Estimated by a model fitted to DFT

hexagonal La2O3, complex of Be occupying one La site and a single Zn atom replacing La at nearest-neighbour separation by ML-estimated HSE06 -> fixed-charge binding energy for Be_La(+1) + Zn_La(-1) → Be_La–Zn_La(0) 0.82 eV
zinc-blende InP, S on the P site paired with Sc on the In site by ML-predicted HSE06 -> binding energy (positive if they attract) (Fermi level at the conduction band's bottom) 0.1 eV
silicon, complex of an In_Si substitution and Pd replacing a Si atom by surrogate HSE06 -> pair binding energy at total charge +1 1.31 eV
monoclinic ZrO2, Ba_Zr-Se_O complex by ML-HSE06 -> binding energy of the complex formed via Ba_Zr(-2) + Se_O(0) → Ba_Zr–Se_O(-2) 0.55 eV
cubic diamond (C), S on the C sublattice and the Cu interstitial side by side by estimated HSE06 -> E_B (neutral) 2.43 eV
SiGe, ordered as zinc blende (the real alloy is random), indium on the silicon site next to an extra, interstitial sodium atom by estimated HSE06 -> binding energy (positive if they attract) (Fermi level at mid-gap) 0.46 eV
zircon-type HfSiO4, complex of Mg at a Hf site and Ti replacing a Hf atom by ML-HSE06 -> energy gain upon Mg_Hf(-2) + Ti_Hf(-2) → Mg_Hf–Ti_Hf(-4) -1.26 eV
α-quartz SiO2, Ge on Si's site next to Na on Si's site by ML-HSE06 -> complex binding energy, Ge_Si(0) + Na_Si(-3) → Ge_Si–Na_Si(-3) 0.11 eV
α-quartz GeO2, complex of Ti at a site normally held by Ge and Y substituting for Ge at nearest-neighbour separation by ML-HSE06 -> binding energy (positive if they attract) (between neutral defects) 0.46 eV
m-HfO2, nearest-neighbor pair of interstitial Mn and substitutional N on the O sublattice by ML-estimated HSE06 -> complex binding energy with E_F at mid-gap 1.17 eV
diamond-cubic Ge (space group Fd-3m), interstitial Be next to interstitial Na by surrogate HSE06 -> binding energy (positive if they attract) (Be_i(0) + Na_i(+1) → Be_i–Na_i(+1)) 0.46 eV
zinc-blende GaSb (space group F-43m), interstitial Be next to interstitial Cl by ML-predicted HSE06 -> complex binding energy for total charge -1 0.48 eV
cubic ZnTe, substitutional Sr on the Zn site directly beside the Te monovacancy by ML-HSE06 -> pair binding energy for a Fermi level at the valence band's top 0.63 eV
sapphire (Al2O3), substitutional silicon on the oxygen sublattice beside iron substituting for aluminum by ML-estimated HSE06 -> binding energy for all-neutral constituents 1.59 eV
zircon, ZrSiO4, La-on-Zr substitution paired with Mg on the Zr sublattice at nearest-neighbour distance by ML-estimated HSE06 -> binding energy associated with La_Zr(-1) + Mg_Zr(0) → La_Zr–Mg_Zr(-1) 0.51 eV
α-SnO (space group P4/nmm), In on Sn's site next to Y on Sn's site by ML-predicted HSE06 -> complex binding energy with E_F at the valence band's top 0.24 eV
InGaZnO4 (space group P2/m), Zn substituting for In as a nearest neighbour of substitutional Sn on the In site, an ordered alloy by estimated HSE06 -> charge-neutral pair binding energy 2.75 eV
Cu2O (space group Pn-3m), nearest-neighbour configuration of C on the O sublattice and the Y_Cu substitutional defect by ML-predicted HSE06 -> binding energy (positive if they attract) (C_O(-1) + Y_Cu(+2) → C_O–Y_Cu(+1)) 1.59 eV
sphalerite (ZnS), Mg_Zn-Cl_i complex by ML-HSE06 -> neutral binding energy 0.33 eV
zinc-blende CdTe (space group F-43m), nearest-neighbor pair of substitutional molybdenum on the cadmium sublattice and bromine replacing a tellurium atom by ML-HSE06 -> binding energy (Fermi level at the conduction band's bottom) 0.28 eV
bixbyite Y2O3, N_O-Zn_Y complex by ML-HSE06 -> fixed-charge binding energy (q = -1) 0.66 eV
monoclinic Ga2O3, one Cl atom in place of a host O atom with one Mo atom in place of a host Ga atom as its nearest neighbour by estimated HSE06 -> binding energy for all-neutral constituents 0.02 eV
2H-WSe2, single C interstitial and a single W vacancy on neighbouring sites by ML-HSE06 -> binding energy of the neutral pair 3.71 eV
4H-SiC, complex of Sc in place of one Si atom and Zn replacing a C atom by surrogate HSE06 -> binding energy of the complex formed via Sc_Si(-1) + Zn_C(+1) → Sc_Si–Zn_C(0) 1.21 eV